Machine-learning estimates, not calculations

RuAl (110) coating on OsB₂ (110) (ruthenium diboride type) | ML-estimated r²SCAN+rVV10 (remark: this method has passed no lab check, and failed one on pairs that react) | interface separation energy: 4.3 J m⁻²
cubic TiN (100) deposited on cubic CdSe (110) | ML-estimated r²SCAN+rVV10 (remark: this method failed a lab check: work of separation) | work of separation per unit area: 0.6 J m⁻²